Q: What does ML-r²SCAN+rVV10 give for GaInPb$_2$Te$_5$ in No. 139?
A: The energy of formation is -0.36 eV/atom.

Q: What does ML-r²SCAN give for the (10$\bar{1}$) surface of MoMnMg$_4$N$_6$ in No. 5?
A: The surface energy is 1.19 J/m2.